Machine-learning estimates, not calculations

crystal & functional & work of separation [J/m²] \\
\hline
orthorhombic Rb$_{2}$PtS$_{2}$ (011)/cubic GeTe (110) stack & ML-r2SCAN+rVV10 & 0.4 \\